Machine-learning estimates, not calculations

With ML-predicted HSE06, we obtain for interstitial H adjacent to the P-on-Si substitution in c-Si (remark: shallow levels aren't counted) a ε(+2/0) above the valence band maximum of 0.08 eV. With ML-HSE06, we obtain for Sc on Ge's site next to Sc on Ge's site in quartz-type GeO2 (remark: shallow levels aren't counted) a +1/0 thermodynamic level below the CBM of 4.01 eV. With ML-predicted HSE06, we obtain for the Cu_Hf-Mn_i pair in HfSiO4 [I41/amd] a reaction energy gain for Cu_Hf(-3) + Mn_i(0) → Cu_Hf–Mn_i(-3) of 1.06 eV. Calculations on substitutional C on the Ti sublattice paired with a Mn atom at an interstitial site in anatase (TiO2) with surrogate HSE06 yield a binding energy (positive if they attract) (C_Ti(0) + Mn_i(+2) → C_Ti–Mn_i(+2)) of 1.49 eV.